ML estimates for real and hypothetical materials.

When tetragonal In4 Rh1 Sc5 in P4/mmm is calculated with ML-r²SCAN, the shear modulus is 38.1 GPa. When non-crystalline Al-Ta-Ti-O (cation ratio Al:Ta:Ti = 59:33:8) is calculated with ML-r2SCAN+rVV10 (remark: a learned potential made the glass), the material density is 5.30 g/cm3. We ran ML-r²SCAN on monoclinic Co4 Sc2 W3 in C2/m and found that its bulk modulus is 180 GPa. When monoclinic C13H9BrF5B in Pc is calculated with ML-HSE, the estimated band gap is 3.98 eV. When bcc Mo(110) deposited on tetragonal AlInP2(100) [zincblende (110)] is calculated with ML-r2SCAN+rVV10 (remark: this method failed a lab check), the work of separation is 2.99 J/m². When V on Y's site in YPO4 in Cmcm (in the growth that favours it most) is calculated with ML-r2SCAN with HSE06 band edges (remark: further charges may be stable), the defect formation energy with E_F halfway between the VBM and CBM is 0.91 eV. When Ir(111) on KBr(001) is calculated with ML-r2SCAN+rVV10 with HSE06 band edges, the Schottky barrier Φ_n is 3.00 eV. When amorphous SiO2/HfO2 with a mixed-oxide dipole layer (75% B, 25% Ta) is calculated with ML-r²SCAN (remark: a learned potential made the glass; this method failed a lab check; the HfO2 is largely crystalline), the threshold voltage shift is -0.218 V. When orthorhombic I1 O2 U1 in Cmcm is calculated with ML-HSE, the estimated band gap is 1.91 eV. We ran ML-HSE on triclinic Cu6 O29 Ti1 W2 Zr9 in P-1 and found that its estimated band gap is 2.26 eV. We ran ML-r²SCAN on a-HfSiO4 with a crystalline NiOs metal gate (remark: a learned potential made the glass; this method failed a lab check) and found that its metal gate effective work function is 4.96 eV. We ran ML-r2SCAN+rVV10 on bilayer NbRhSe4 (remark: this method failed a lab check) and found that its work of separation is 0.354 J/m². When Ag3AuAs2S6 in P21 is calculated with ML-r²SCAN, the bulk modulus is 33.1 GPa. When hexagonal ordered Hf0.5Ti0.5O2 in P6_3mc is calculated with ML-r2SCAN+U, the shear modulus is 56 GPa. We ran ML-r²SCAN on non-crystalline Ge-Mg-Sc-O (cation ratio Ge:Mg:Sc = 74:18:8) (remark: a learned potential made the glass) and found that its formation energy E_f is -2.32 eV per atom. We ran ML-r2SCAN with HSE06 band edges on the Pd2As–c-BN(001) interface (remark: this method failed a lab check) and found that its Schottky barrier Φ_n is 3.48 eV. We ran ML-GGA-PBEsol on the (201) surface plane of monoclinic Ho3 O6 S4 Se2 Y6 in C2/m and found that its E_vac − E_F is 3.07 eV. When the Ti3Ga–3C-SiC(110) interface is calculated with ML-r²SCAN, the areal energy density of the interface is 1.15 J/m². We ran an ML model of a dielectric-dependent hybrid+SOC on K0.5Na0.5Nb0.5Sb0.5O3/KTaO3 on AgNbO3(001) (remark: this method failed a lab check) and found that its conduction band discontinuity ΔE_c (positive if higher in KTaO3) is -0.79 eV. When triclinic C2 K3 N13 Si8 in P-1 is calculated with ML-r²SCAN, the r2SCAN electronic dielectric constant is 3.46. When the monolayer WSSe (S side down)/AuIn2(111) interface is calculated with ML-r2SCAN+rVV10, the unrelaxed W_sep is 0.42 J/m². When the V–Ge(111) interface is calculated with ML-r2SCAN with HSE06 band edges (remark: this method failed a lab check), the Schottky barrier Φ_n is 0.59 eV. We ran ML-HSE on Rb2HfTe2Se in P-1 and found that its estimated band gap is 1.95 eV. We ran ML-r²SCAN on the (22-1) surface of Zr3Ag2Sn6H6O22 in P21/c and found that its surface energy γ is 0.94 J/m².